compound  functional  remark  hole barrier from the first layer into the second [eV]
Mg0.25Zn0.75O/GaN on ZnO(10−10)  ML-HSE06 + SOC  this method failed a lab check  -0.21
Sn/InAlAs (In fraction 0.4375) interface grown on Si(001)  ML-HSE06 + SOC  this method failed a lab check  0.84
In0.8125Ga0.1875As/Al0.625Ga0.375As0.125Sb0.875 on InP(001)  ML-HSE06 + SOC  this method failed a lab check  -0.43
Cd0.125Mg0.875S0.5Se0.5/InGaAs (In fraction 0.5) interface grown on InP(110)  ML-HSE06 + SOC  this method failed a lab check  -1.88
Al0.875Ga0.125As0.875P0.125/GaAsP (P fraction 0.5625) interface grown on GaAs(001)  ML-HSE06 + SOC  this method failed a lab check  -0.40
GaAsP (P fraction 0.75)/InGaP (In fraction 0.3125) interface grown on GaAs(001)  ML-HSE06 + SOC  this method failed a lab check  0.20
In0.3125Ga0.6875As/GaAs0.8125P0.1875 on InP(001)  ML-HSE06 + SOC  this method failed a lab check  -0.07
SiGe (Ge fraction 0.625)/SiGe (Ge fraction 0.28125) interface grown on Ge(110)  ML-HSE06 + SOC  this method failed a lab check  0.19
In0.125Ga0.875As0.0625P0.9375/AlAsP (P fraction 0.8125) interface grown on GaAs(110)  ML-HSE06 + SOC  this method failed a lab check  0.50
ZnO/AlGaN (Al fraction 0.875) interface grown on CdO(10−10)  ML-HSE06 + SOC  this method failed a lab check  0.28
In0.25Ga0.75Sb/AlP0.3125Sb0.6875 on InP(001)  ML-HSE06 + SOC  this method failed a lab check  0.89
GaAsSb (Sb fraction 0.375)/InAlAs (In fraction 0.375) interface grown on GaAs(110)  ML-HSE06 + SOC  this method failed a lab check  0.72
InPSb (Sb fraction 0.4375)/InAlSb (In fraction 0.125) interface grown on AlSb(001)  ML-HSE06 + SOC  this method failed a lab check  -0.05
AlAsSb (Sb fraction 0.75)/In0.4375Al0.5625As0.3125Sb0.6875 interface grown on Al0.25Ga0.75Sb(001)  ML-HSE06 + SOC  this method failed a lab check  -0.15
In0.25Al0.3125Ga0.4375As/GaAsP (P fraction 0.5) interface grown on Si0.375Ge0.625(001)  ML-HSE06 + SOC  this method failed a lab check  0.17
InGaP (In fraction 0.5625)/AlGaAs (Al fraction 0.75) interface grown on AlP(110)  ML-HSE06 + SOC  this method failed a lab check  -0.01
CdSSe (Se fraction 0.375)/In0.8125Ga0.1875As0.6875P0.3125 interface grown on InP(001)  ML-HSE06 + SOC  this method failed a lab check  -0.98
Zn0.8125Cd0.1875S0.625Se0.375/AlAs0.5625P0.4375 on GaAs(001)  ML-HSE06 + SOC  this method failed a lab check  -0.60
In0.5Ga0.5As0.25P0.75/SiGe (Ge fraction 0.3125) interface grown on Ge(110)  ML-HSE06 + SOC  this method failed a lab check  -0.34
In0.3125Ga0.6875As0.375Sb0.625/MgSeTe (Te fraction 0.125) interface grown on AlAs0.25Sb0.75(001)  ML-HSE06 + SOC  this method failed a lab check  1.92
CdS0.6875Se0.3125/Zn0.625Cd0.375Se0.375Te0.625 on InP(001)  ML-HSE06 + SOC  this method failed a lab check  -1.07
ZnCdTe (Zn fraction 0.0625)/InAsP (P fraction 0.375) interface grown on CdTe(110)  ML-HSE06 + SOC  this method failed a lab check  -0.28
In0.5Al0.375Ga0.125As0.125P0.875/Al0.625Ga0.375As0.375Sb0.625 on In0.25Ga0.75As(001)  ML-HSE06 + SOC  this method failed a lab check  -0.99
ZnMgS (Zn fraction 0.625)/AlInAs (Al fraction 0.9375) interface grown on In0.25Al0.75As(001)  ML-HSE06 + SOC  this method failed a lab check  -1.31